Crystal	Space group	Method	LSPR quality factor −ε′/ε″ (λ = 633 nm)
Al4AuPt4Rh2Y	I4/mmm	ML-r2SCAN meta-GGA	0.14
VZnNi4	Immm	ML-r2SCAN meta-GGA	0.20
Zn2Rh3V3	Immm	ML-r2SCAN meta-GGA	0.02
MoW2Al	F-43m	ML-r2SCAN meta-GGA	0.01
Pt7FeSb2P2	I4/mmm	ML-r2SCAN meta-GGA	0.23
Ga4Cu3MgSr2	P-4m2	ML-r2SCAN meta-GGA	1.23
Au12Al8SmNd3	I-4m2	ML-r2SCAN meta-GGA	0.28
OsFeY	Pnma	ML-r2SCAN meta-GGA	0.03
GaLa12Ba4Si3N4	P4_2/mnm	ML-r2SCAN meta-GGA	0.05
Fe5OsBe4Si6	P4/mmm	ML-r2SCAN meta-GGA	0.01
Y2Pt6AlB	I4mm	ML-r2SCAN meta-GGA	0.11
Cu2Bi6TePt3Se3	P-6	ML-r2SCAN meta-GGA	0.03
IrNiEr3Pr3C8	Imm2	ML-r2SCAN meta-GGA	0.03
Sr2Mg2Zn3	I4/mmm	ML-r2SCAN meta-GGA	0.96
Pr2CuSn4	Pnma	ML-r2SCAN meta-GGA	0.04
HfAl3Co3CuIr	P4/mmm	ML-r2SCAN meta-GGA	0.03